Machine-learning estimates for possibly hypothetical materials.

Compound & Theory & Remark & Ideal work of separation (W_sep) [J/m²] \\
\hline
Cu3Au(111) on Zr-ended SrZrO3(010) (orthorhombic perovskite structure) & ML-r2SCAN+rVV10 & this method failed a lab check & 1.11 \\
Au(001) on CaCO3(10−14) (calcite structure) & ML-r2SCAN+rVV10 & this method failed a lab check & 0.56 \\